Crystal, Functional, Remark, Work of separation [J/m²]
CuAu (101)/Sc-terminated ScB₂ (11−21) interface, ML-r2SCAN+rVV10, this method failed a lab check, 2.48